crystal; space group; theory; elastic stiffness C11 [GPa]
orthorhombic Al2MgSrZn; Imm2, #44; ML-DFT-r2SCAN; 102